# A fitted model's guesses (not simulated directly)

Calculations on BaSc12As6O28 (space group R-3) (at 300 K) with ML-r²SCAN yield a median free path (heat carriers) of 35.9 nm.
With ML-r²SCAN, we obtain for Zr9As7Os7Rh (space group P-62m, no. 189) a net magnetic moment of 0.000 μB per atom.
With ML-r²SCAN, we obtain for Zr3NiRh2GaAl2 (space group Amm2, no. 38) an interband ε2 (0.5 eV) of 39.5.
Calculations on AgInTeS4 (space group Imma, no. 74) with ML-r2SCAN shifted to the HSE06 gap yield a refractive index at long wavelengths of 3.18.
With ML-r²SCAN, we obtain for Ca2Hf3Ge (space group Pmm2, no. 25) a Debye temperature of 245 K.
Calculations on H in an interstitial position (H_i) in NdSI (space group R-3m, no. 166) with ML-r2SCAN+rVV10, against HSE06's band edges (remark: 4f levels left out) yield a defect's deepest level, from the nearer band edge of 1.46 eV.
With ML-r2SCAN+rVV10 shifted to the HSE06 gap, we obtain for Ca2SnBr6 (space group P-31m, no. 162) a refractive index at 589 nm (along c) of 2.02.
Calculations on Ba3LaMg4 (space group P4/mmm) with ML-r²SCAN yield an elastic constant (C44) of 20.2 GPa.
Calculations on O-site F (F_O) in La2Ag2O2TeSe (space group P4mm, no. 99) (at the defect's most favorable μ limit) with ML-r2SCAN with HSE06 band edges (remark: further charges may be stable) yield a formation energy with Fermi level at valence band top (charge 0) of 1.52 eV.
With ML-r2SCAN shifted to the HSE06 gap+SOC, we obtain for K3IrCl6 (space group P-3c1, no. 165) a birefringence at long wavelengths of 0.0106.
Calculations on Ta9AlCo9Sb13 (space group Pca21, no. 29) with ML-r2SCAN+rVV10 yield a mean phonon frequency of 177 cm-1.
Calculations on ordered Sr0.5Ca0.5S (space group R-3m, no. 166) with ML-HSE yield a volume of 25.4 Å³ per atom.
With ML-r2SCAN with HSE06 band edges, we obtain for O-site F (F_O) in Cu2MgGeSe3O (space group Cm, no. 8) (at the defect's most favorable μ limit) (remark: further charges may be stable) a formation energy with Fermi level at valence band top (charge -1) of 2.37 eV.
With ML-r²SCAN, we obtain for Mg2Pd8Al (space group C2/m, no. 12) a cohesive energy of 4.18 eV/atom.
Calculations on Y5Sc12ZnIn2 (space group Amm2, no. 38) with ML-r²SCAN yield a resistivity times mean free path along best axis of 29.2 ×10⁻¹⁶ Ω m².
With ML-r²SCAN, we obtain for Y3Au7Ga4 (space group C2/m, no. 12) a permittivity at 633 nm (ε1) of -6.1.